# Values estimated by a neural network (not calculations)

When N incorporated on the Se sublattice in Se2 Te1 [#156] is calculated with an ML model of the study of a defect (r2SCAN+rVV10, against HSE06's band edges) (remark: further charges may be stable), the energy of formation of the defect with the Fermi energy at the gap centre, in the growth limit that favours it is 3.3 eV. When the Mn3Co–a-HfO2 interface, with 7 O/nm² at the interface is calculated with ML-r2SCAN meta-GGA (remark: a learned potential made the glass; this method failed a lab check), the effective work function is 4.8 eV. We ran ML-HSE06 hybrid DFT on P on Ga's site in Sr3GaP3 [Cmce] (remark: further charges may be stable) and found that its acceptor ionization energy (0/1-) is 1.5 eV. We ran ML-r2SCAN meta-GGA on intermetallic Ba2Zn3Sn5 [#72] and found that its plasma energy is 4.2 eV. We ran ML-HSE06 hybrid DFT on the H interstitial in Al2 C1 S1 [#115] (remark: further charges may be stable) and found that its transition level ε(1+/0) measured from the VBM is 1.1 eV. We ran ML-r2SCAN meta-GGA on the WNi4/GaP(110) interface and found that its interfacial energy per unit area (γ_int) is 0.6 J m⁻². We ran an ML model of a dielectric-dependent hybrid with spin–orbit coupling on the β-Ga1.25Al0.75O3/β-In0.5Al0.5GaO3 heterojunction on a (−201) β-Al1.25In0.25Ga0.5O3 substrate (remark: this method failed a lab check) and found that its CBO (β-Al0.5In0.5GaO3 − β-Al0.75Ga1.25O3) is -0.5 eV. We ran ML-r2SCAN+rVV10 on RbBaAs [Pnma] and found that its bulk modulus B0 is 22 GPa. When Zn/W site exchange in C8 N8 W1 Zn2 [#140] (charge: 0) is calculated with ML-r2SCAN meta-GGA, the total energy change on exchanging the positions of two nearby atoms is 3.4 eV. We ran ML-r2SCAN+rVV10 on Fd-3m YPt2(100) on F-43m SiGe(110) (remark: this method failed a lab check) and found that its work of separation is 2.8 J m⁻². We ran ML-r2SCAN with HSE06 band edges on the Sc5Sn3/6H-SiC(000-1) interface (remark: this method failed a lab check) and found that its n-type barrier height is 0.8 eV. We ran ML-r2SCAN meta-GGA on KLiLuF5 [P21/c] (remark: without LO-TO splitting) and found that its highest optical phonon frequency at Γ is 561 cm^-1. We ran ML-HSE06 with spin–orbit coupling on Si0.53125Ge0.46875/Si0.28125Ge0.71875 on Si0.59375Ge0.40625(001) (remark: this method failed a lab check) and found that its VBO (Si0.53125Ge0.46875 − Si0.28125Ge0.71875) is -0.3 eV. We ran ML-r2SCAN+rVV10 on 52.1La2O3-18.8Y2O3-29.1SrO glass (mol%) (remark: a learned potential made the glass) and found that its mass density ρm is 5.6 g/cm3. We ran ML-r2SCAN meta-GGA on the (001) surface plane of intermetallic WAg3 [#59] and found that its γ_surf is 1.0 J m⁻². When Ag2CaZn3Ga2S8 [P-4] (temperature: 300) is calculated with ML-r2SCAN+rVV10, the isotope-pure κph at room temperature, averaged over directions (BTE, r2SCAN) is 1.5 W/mK. We ran ML-r2SCAN meta-GGA on intermetallic BeAg4Pd2Au2 [#2] and found that its plasma energy is 6.1 eV. We ran ML-r2SCAN+rVV10 with HSE06 band edges on I incorporated on the Se sublattice in Ba1 Se2 Te1 [#6] (remark: further charges may be stable) and found that its transition level ε(1+/0) measured from the VBM is 1.0 eV. When O vacancy in Sr4ScO(BO3)3 [Cm] is calculated with ML-HSE06 hybrid DFT (remark: further charges may be stable), the acceptor ionization energy (0/1-) is 5.5 eV. We ran ML-r2SCAN meta-GGA on B/Be site exchange in B1 Be2 Cl2 O3 Rb1 [#1] (charge: 0) and found that its total energy change on exchanging the positions of two nearby atoms is 1.7 eV. When the (100) surface plane of Ba3 S7 Sb2 [#15] is calculated with ML-r2SCAN+rVV10, the γ_surf is 0.4 J m⁻². When B71C29 glass (2.223 g/cm3) is calculated with ML-r2SCAN meta-GGA (remark: a learned potential made the glass), the static relative permittivity is 15. When yttrium titanium arsenide (Y4TiAs5) [#87] is calculated with ML-r2SCAN meta-GGA (remark: without LO-TO splitting), the highest optical phonon frequency at Γ is 233 cm^-1. When Cu1 O9 P3 [#19] is calculated with ML-r2SCAN meta-GGA, the estimated E_gap is 0.9 eV. We ran ML-r2SCAN with HSE06 band edges on the MoB/Ga2AsP(001) interface (remark: this method failed a lab check) and found that its n-type barrier height is 1.1 eV. When the Cd0.6875Zn0.3125Se/In0.625Al0.1875Ga0.1875As heterojunction on a (001) InP substrate is calculated with ML-HSE06 with spin–orbit coupling (remark: this method failed a lab check), the CBO (In0.625Al0.1875Ga0.1875As − Zn0.3125Cd0.6875Se) is 0.0 eV. When Au2 Mg4 N3 Ta3 Zr5 [#119] is calculated with ML-r2SCAN meta-GGA, the bulk modulus B0 is 143 GPa. We ran ML-HSE06 hybrid DFT on O on P's site in Ga8As7P [F-43m] (remark: further charges may be stable) and found that its acceptor ionization energy (0/1-) is 1.1 eV. We ran ML-r2SCAN, quasi-harmonic to first order on cobalt bismuth telluride (Co2BiTe) [#187] and found that its mean linear thermal expansion coefficient at room temperature from r2SCAN is 15 ppm/K. We ran ML-r2SCAN meta-GGA on hafnium titanium phosphide (Hf2TiP2) [#127] and found that its modulus of rigidity is 102 GPa. We ran ML-r2SCAN+rVV10 on ZrSi2(021) on top of TiSi2(111) [Fddd] (remark: this method failed a lab check) and found that its work of separation is 2.3 J m⁻². When B1 Ca2 N3 Sr1 [#123] is calculated with ML-r2SCANh, the estimated E_gap is 1.8 eV.